Formula	Space group	System	Functional	Remark	Result
KMgPO4·H2O	Pc	-	ML-HSE	-	ion-clamped dielectric constant 2.31
AgO6Sb2	C2/m	-	ML-r²SCAN	-	lattice contribution to the thermal conductivity at 300 K (directional average, single isotope per element, r2SCAN + BTE) 9.0 W m-1 K-1
AuBa6Pt3	P2_1/m	diffusion of interstitial Au, path: the easiest	ML-r²SCAN on a learned potential's paths	-	diffusion barrier 0.54 eV
Hf4NO5P	P2/c	-	ML-r²SCAN	-	lattice contribution to the thermal conductivity at 300 K (directional average, single isotope per element, r2SCAN + BTE) 5.3 W m-1 K-1
RaCa2S3	P-3m1	-	ML-r²SCAN+rVV10	-	m_e* 0.46 m_0
amorphous Y36Al34Si30 oxide	-	-	ML-r²SCAN+rVV10	a learned potential made the glass	ρ 3.73 g cm⁻³
Ti2TeS2	P21/m	-	ML-r²SCAN	-	plasma energy 1.53 eV
KCuTe4	P212121	-	ML-r²SCAN+rVV10, quasi-harmonic to first order	-	mean linear thermal expansion coefficient at 300 K from r2SCAN 23.8 ppm/K
GaN3Y2	C2/c	-	ML-HSE	-	ion-clamped dielectric constant 6.45
CeNa3Se6Y2	C2/m	Y interstitial (Y_i)	ML-r²SCAN+rVV10 with HSE06 band edges	further charges may be stable	(+/0) thermodynamic transition level above the valence band edge 2.38 eV
layered perovskite samarium dititanate	-	-	ML-r²SCAN	-	m_e* 2.76 m_0
germanium diselenide (GeSe2)	P2_1/c	(0 0 1) face, from the bulk band edges	ML-r²SCAN+rVV10	-	VBM depth below vacuum 6.04 eV
Ba2ZnBi2(010) (Ibam)/Ca2Ta2O7(100) (Fd-3m) heterojunction	-	-	ML-r²SCAN+rVV10 with HSE06 band edges	-	VBO (Ba2ZnBi2 relative to Ca2Ta2O7) 2.98 eV
LiMgNaS2	R3	-	ML-r²SCAN	-	shear modulus of elasticity 21.5 GPa
V2C(010) (Pbcn) with a TmTl(110) (Pm-3m) overlayer	-	-	ML-r²SCAN+rVV10	this method failed a lab check	separation work 3.07 J m⁻²
O12Sc6W	R-3	Mg atom occupying a Sc lattice site (MgSc)	ML-HSE	further charges may be stable	(0/-) thermodynamic transition level above the valence band edge 0.89 eV